Approximate values from a learned model for materials that may not exist (not calculations)

compound; space group; case; theory; remark; ΔHf of the defect at EF = E_VBM + Eg/2 in its most favorable growth limit [eV]
Mg3 O8 V2; #64; aluminum atom occupying a magnesium lattice site; an ML model of the study of a defect (r²SCAN, against HSE06's band edges); further charges may be stable; -0.22